Estimates for ideal, clean interfaces

Dy2O2Te (101) (I4/mmm) on a PbS (110) (Fm-3m) substrate was studied in estimated r²SCAN+rVV10, where its work of separation W_sep equals 0.62 J/m². Fe (110) (Im-3m) on a Ti2InN (0001) (P63/mmc) substrate was studied in estimated r²SCAN+rVV10, where its work of separation W_sep equals 5.02 J/m². Fm-3m YSb(100) on R-3m RbNdS2(10-14) was studied in estimated r²SCAN+rVV10 (remark: this method failed a lab check: work of separation), where its work of separation W_sep equals 0.89 J/m². Zr2InN (0001) (P63/mmc) on a V2AlC (0001) (P63/mmc) substrate was studied in estimated r²SCAN+rVV10, where its work of separation W_sep equals 4.53 J/m². Within estimated r²SCAN+rVV10, Pnma YF3(010) on Pmn21 Te2SO7(010) is found to have a work of separation W_sep of 0.23 J/m². Th (111) (Fm-3m) on a VP (10-10) (P63/mmc) substrate was studied in estimated r²SCAN+rVV10, where its work of separation W_sep equals 2.89 J/m². Within estimated r²SCAN+rVV10, BN (0001) (P63/mmc) on a Ca2Si (100) (Pnma) substrate is found to have a work of separation W_sep of 0.33 J/m². Within estimated r²SCAN+rVV10, GdSb (100) (Fm-3m) on a 4H SiC (0001)B substrate (remark: this method failed a lab check: work of separation) is found to have a work of separation W_sep of 2.4 J/m². Within estimated r²SCAN+rVV10, ScPt3 (111) (Pm-3m) on a SiGe (110) (F-43m) substrate (remark: this method failed a lab check: work of separation) is found to have a work of separation W_sep of 3.23 J/m². Within estimated r²SCAN+rVV10, ScSi (010) (Cmcm) on a CdCN2 (01-12) (R-3m) substrate (remark: this method failed a lab check: work of separation) is found to have a work of separation W_sep of 1.6 J/m². Within estimated r²SCAN+rVV10, Ru (0001) (P63/mmc) on a ZnSnP2 (110) (I-42d) substrate (remark: this method failed a lab check: work of separation) is found to have a work of separation W_sep of 2.82 J/m². Fe (100) (Im-3m) on a Be (10-11) (P63/mmc) substrate was studied in estimated r²SCAN+rVV10, where its work of separation W_sep equals 4.14 J/m².